Estimates, from a fitted model

For each compound: ML-estimated band gap [eV]; ML-estimated bulk modulus [GPa]; ML-estimated total thermal conductivity [W/(m K)]; ML-estimated Debye temperature θ_D [K]
Sr₂Nb₀.₇₅Ta₀.₂₅N₃: 2.43 81 2.19 346
As1 Cr1 La2 O6: 2.26 144 2.21 420
B4 O12 Sc3 Yb1: 3.95 159 7.5 603
KAs4Cl0.97F0.03O6: 3.96 22.6 2.22 253
Na4CuW3O12: 2.72 70 2.16 336
NaBr₀.₀₅I₀.₉₅: 5.67 16.5 1.28 166
Sb2GeO4: 3.14 40.0 2.26 278
K1 O2 Sb1: 2.88 28.4 2.01 243